Rough figures, taken from calculations and perturbed at random.

For the lowest energy found relative to the nearest pair (charge +3, 3.62 Å apart) for a pair made of a fluorine-for-carbon substitution and a germanium-for-silicon substitution (F_C–Ge_Si) in 4H-silicon carbide, the approximate DFT-r2SCAN value is about 0.4 eV.
In this work, the binding energy (positive if they attract) (between neutral defects) for a pair made of a substitutional platinum dopant and a substitutional tin dopant (Pt_Si–Sn_Si) in silicon at the approximate DFT-HSE06 level is about 0.21 eV.
For the top of the highest hop in which the guest moves of yttrium-vacancy-assisted migration of yttrium-site aluminum in bixbyite yttrium oxide (q=-3), approximate DFT-HSE06 yields 1.57 eV.
Based on approximate DFT-HSE06, the energy relative to the main interface site (in place of As, in the first atomic layer of In0.5Ga0.5As) for S replacing As at the interface between In₀.₅Al₀.₅As and the In₀.₅Ga₀.₅As(001) substrate (at a coverage of 1.44 × 10¹⁴ atoms cm⁻²) is estimated at about 0.03 eV.
For reference, the approximate DFT-r2SCAN binding energy (positive if they attract) (F_O(+1) + v_Ge(-3) → F_O–v_Ge(-2)) for a pair made of a fluorine-for-oxygen substitution and a germanium-site vacancy (F_O–V_Ge) in argutite (germanium dioxide) (remark: F_O–v_Ge can rearrange into a lower defect; v_Ge can rearrange into a lower defect) is about 2.3 eV.
For a system consisting of iridium-vacancy-assisted migration of iridium-site niobium in iridium, the approximate DFT-r2SCAN solute-vacancy binding energy (positive if they attract) is about -0.15 eV.
For a pair made of a magnesium-for-hafnium substitution and a tantalum-for-hafnium substitution (Mg_Hf–Ta_Hf) in polar orthorhombic hafnium oxide (Pca2₁, orthorhombic), the metastable transition level above valence band (-2/-3) at the approximate DFT-HSE06 level of theory is about 5.79 eV.
Using approximate DFT-HSE06, we find that the migration barrier (in all three dimensions) for interstitial sulfur diffusion in bixbyite indium oxide (q=+2) is 1.54 eV.
For the segregation energy per defect of a Σ27(115) grain boundary in Cu with S in hole 1, in a 3-fold cell, approximate r2SCAN (Ansatz, relaxing) yields about -0.93 eV.
This section concerns B in place of Ge or Si at the interface of Si0.75Ge0.25 on Si(110) (1.19×10¹⁴ per cm²) (remark: the alloy is an ordered stand-in), whose energy relative to the main interface site (in place of Si, in the first atomic layer of Si) in approximate DFT-r2SCAN is about 0.05 eV.
Result for interstitial argon diffusion in orthorhombic yttrium fluoride (q=0) (remark: In r2SCAN another form that isn't compact lies up to 0.2 eV below the one that the barrier counts from), approximate DFT-r2SCAN level, upper bound on the migration barrier (in all three dimensions): 1.10 eV.
If approximate DFT-r2SCAN is used for Sb in Ir at 750 K, the resulting segregation energy at the deepest site is -1.45 eV.
Note that the approximate HSE06 (VASP, unrelaxed, k points: 2) segregation energy from the bulk for the Ga_Ge substitutional defect with 3 Ti, 2 Ge and 1 Si nearest neighbors at site 4 in plane 1 of Si₀.₅Ge₀.₅/a-Ti₀.₅₀(Si,Ge)0.50 interface sample 9 is about -0.69 eV.
The approximate DFT-r2SCAN prediction for the upper bound on the migration barrier (in all three dimensions) of lanthanum-vacancy-assisted migration of lanthanum-site germanium in hexagonal lanthanum oxide (q=-2) (remark: The lowest form's or the saddle's largest moves, in the smaller cell and then in HSE06, add up to over 0.8 Å, so HSE06's value is less sure) is 2.9 eV.
